Estimates, from a fitted model

Columns: ML-estimated static dielectric constant; ML-estimated band gap [electronvolts]
PbTi0.81Hf0.19O3, 129 3.78
AlBeGeHS5, 7.4 3.48
IInO3Sr2, 14.2 3.25
Sr3MgTa2O9, 27.4 4.49
Sc0.15Al0.85N, 12.3 5.34
CdGe2O7Sr2, 9.6 4.43
DyYO3, 16.8 5.65
AsNiO3, 8.0 3.40
P2/m Ag2CoO4Pd, 11.8 1.14
Y6Mg3SiSn3O20, 14.0 5.15
Gd3O6Sc, 14.7 5.61
Cm Ca4La3PrO10, 25.1 5.16
RbNbAs0.04S2.96, 24.0 1.09
Ba0.8Sr0.2ZrO3, 52 4.96
CsHO7Sn3, 11.8 3.54
Na0.05K0.95Br, 4.95 7.11
B2Ni5O10Zr, 10.2 3.50
Ba1.6Sr0.4YbNbCe0.018O6.036, 34.8 3.91
Ge3P2, 22.4 0.94
O2SSr2TeZn2, 10.6 2.55
Sr3SbAlO3, 13.0 2.14
EuO6Sr2Ta, 28.7 3.60